* Cu(001) coating on SnO2(100): ML-r2SCAN+rVV10 with HSE06 band edges electron barrier -0.35 eV
* V(110) coating on quartz-structured SiO2(0001): ML-r2SCAN+rVV10 with HSE06 band edges electron barrier 2.17 eV
* RuAl(110) on Ti-ended PbTiO3(100) (tetragonal perovskite structure): ML-r2SCAN+rVV10 with HSE06 band edges electron barrier 0.73 eV
* Zn(0001) coating on ScPO4(100): ML-r2SCAN+rVV10 with HSE06 band edges electron barrier 1.70 eV